Compound & Space group & Method & Remark & Result \\
\hline
MgS$_{1-x}$Te$_{x}$ (x = 0.4375)/In$_{0.9375}$Ga$_{0.0625}$As$_{0.3125}$P$_{0.6875}$, (001) orientation, at the in-plane lattice constant of ZnTe & - & ML-HSE06 + spin-orbit coupling & - & predicted first layer's gap 2.86 eV \\
Ba$_{5}$In$_{15}$Cu$_{2}$Pd$_{3}$ & #119 & ML-r2SCAN meta-GGA & - & Debye temperature 193 K \\
Sr$_{2}$SnSiN$_{4}$ & #82 & ML-r²SCAN shifted to the HSE06 gap & - & predicted onset above band gap 0.220 eV \\
GeRuSiO$_{6}$ & #1 & ML-r2SCAN meta-GGA & - & cohesive energy 5.50 eV/atom \\
W11Ga4C24 & P-3m1 & ML-r²SCAN+rVV10 & - & cohesive energy 7.37 eV/atom \\
interface between Ag(001) and BaF$_{2}$(111) & - & ML-r²SCAN+rVV10 & this method failed a lab check & contact angle 132 degrees \\
C$_{4}$H$_{20}$MnP$_{4}$Te$_{2}$ & #15 & ML-r²SCAN+rVV10 & - & gap slope with pressure -68 meV/GPa \\
Ba$_{7}$Al$_{14}$Te$_{28}$P$_{4}$S$_{3}$ & #2 & ML-r²SCAN+rVV10 & - & gap slope with pressure -21 meV/GPa \\